These calculated values have been blurred a little, so none is exact

compound & space group & system & functional & remark & result \\
\hline
4H-SiC & P63mc & P substituting for C as a nearest neighbour of substitutional Be on the Si site & approximate HSE06 & - & 0/-1 level, VBM-referenced 0.92 eV \\
Hf0.5Zr0.5O2 in hafnia's polar orthorhombic form, with Hf and Zr in alternate (001) planes & - & vacancy on the O sublattice and a vacancy on the Hf sublattice side by side & approximate HSE06 & the host may rearrange around v_Hf–v_O(0) & transition level above valence band (0/-2) 1.29 eV \\
monoclinic ZrO2 & - & Cl on O's site next to Mg on Zr's site & approximate HSE06 & the host may rearrange around Cl_O–Mg_Zr(+1) & transition level for +1/-1 relative to the VBM 0.61 eV \\
α-Al2O3 & R-3c & empty Al lattice site and substitutional C on the Al site side by side & approximate HSE06 & - & +2/+1 thermodynamic level (from VBM) 0.41 eV \\
wurtzite ZnO & - & N_O-S_O pair & approximate HSE06 & N_O–S_O can rearrange into a lower defect & location of ε(+3/+2) above the valence band edge 0.66 eV \\
quartz (SiO2) & P3221 & Ge_Si-N_O complex & approximate HSE06 & - & +1/0 level relative to the VBM 1.27 eV \\
anatase TiO2 & - & Al on Ti's site next to Nb on Ti's site & approximate HSE06 & the host may rearrange around Al_Ti–Nb_Ti(+2) & ε(+2/+1) above the valence band maximum 0.83 eV \\
wurtzite GaN & P63mc & 1NN complex of Al at a site normally held by Ga with the Fe_Ga substitutional defect & approximate HSE06 & - & transition level above valence band (0/-1) 2.45 eV \\
HfSiO4 & I41/amd & H atom at an interstitial site beside Si on the Hf site & approximate HSE06 & some electrons of Si_Hf–H_i(-3) may be the host's own & position of the -1/-3 level above the VBM 6.82 eV \\
diamond cubic Si & - & extra, interstitial N atom beside S in place of one Si atom & approximate HSE06 & at or just beyond a band edge in HSE06 & transition level above valence band (0/-1) 1.09 eV \\
monoclinic HfO2 & - & complex of indium on the hafnium site and lanthanum at a hafnium site & approximate HSE06 & the host may rearrange around In_Hf–La_Hf(+2); the host may rearrange around In_Hf–La_Hf(+1); a lower state of In_Hf–La_Hf(+1) may be missing & transition level above valence band (+2/+1) -0.01 eV \\